Predictions of a model fitted to DFT for known or invented materials:

When non-crystalline As-Sb-Ge-S (19 at.% Sb, 13 at.% Ge and 12 at.% S, balance As) is calculated with ML-r2SCAN+rVV10 (remark: a learned potential made the glass), the formation energy is 0.05 eV/atom.